AgNaGeS3 in #9 / ML-r2SCAN+rVV10 and r2SCAN / total intensity of the IR-active modes: 1470 km/mol
V3NaO6 in #2 / ML-DFT (r2SCAN) / magnetic transition temperature from mean-field theory (MFT): 387 K
Bi2NiZr4 in #140 / ML-DFT (r2SCAN) / F_vib(50 K): 23.1 meV/atom
interface between Zn(0001) and diamond-type C(111) / ML-r2SCAN+rVV10 (remark: this method failed a lab check) / work of adhesion (lesser of the work of separation and twice the metal surface energy): 0.60 J/m²
Ba2RhIrN2 in Pmmm / ML-DFT (r2SCAN) / interband imaginary permittivity ε″ at 3 eV: 6.08
Tl5Se2F in #140 / ML-r2SCAN and r2SCAN+rVV10 / ωLO,max: 229 cm⁻¹
Rh5LaSeS in #8 / ML-DFT (r2SCAN) / interband imaginary permittivity ε″ at 1.25 eV: 32.6
Mn2Co2AlIrGa2 in P-4m2 / ML-DFT (r2SCAN) / average sound velocity: 3.38 km/s
Ag4SO4Te in #1 / ML-r2SCAN+rVV10 / V/N: 16.3 Å^3/atom
ZnCu2La5 in #140 / ML-DFT (r2SCAN) / longitudinal wave velocity: 2.83 km/s
film of tetragonal MgF2(100) on orthorhombic Rb2PtS2(001) / ML-r2SCAN+rVV10 / dipole potential step across the interface: 1.15 eV
Ga6IrMg2 in #164 / ML-DFT (r2SCAN) / V/N: 17.5 Å^3/atom